Properties predicted by machine learning

melt-quenched amorphous Sb0.46Te0.35Ge0.19 was studied in ML-r2SCAN with HSE06's shift (remark: a learned potential made the glass; this method failed a lab check), where its predicted band gap energy by the Tauc method equals 0.30 eV.